Surrogate-model predictions for materials that may not exist.

Calculations on orthorhombic LaAu14Ni (space group Amm2) with ML-r²SCAN yield a resistivity times mean free path of 18 ×10⁻¹⁶ Ω m². With ML-r²SCAN, we obtain for hexagonal Mg14AuSb (space group P-6m2) a resistivity times mean free path of 18 ×10⁻¹⁶ Ω m². Calculations on cubic La3Fe6Sn14Ir3 (space group Pm-3m) with ML-r²SCAN yield a resistivity times mean free path of 43 ×10⁻¹⁶ Ω m². Calculations on cubic Mg9Zn4 (space group Fm-3m) with ML-r²SCAN yield a resistivity times mean free path of 19 ×10⁻¹⁶ Ω m².